Estimates, from a fitted model

Columns: ML-estimated high-frequency dielectric constant; ML-estimated band gap [eV]
PrSr2SbO6, 3.76 3.94
Ti2Mo2SeS7, 17.5 0.53
K3TlInBrCl6, 2.95 3.80
RbNi0.95Co0.05F3 (Pm-3m), 2.21 4.87
CsMg4SbSe7, 5.3 2.05
SiAl, 17.7 0.79
Ga3P, 15.9 1.02
CeIn4O8, 4.52 3.02
Al4SbAs3, 8.7 1.74
Nb2O9Pb3Sr (Pm-3m), 5.7 3.24
Na2BeCl4, 2.45 7.54
Si(Bi3S5)4 (I23), 11.4 1.49
Yb3NbO7, 4.25 3.92
Sr2Cu(SeS3)3, 5.8 1.82
CsNa2P, 6.4 1.03
AuI3, 10.7 1.00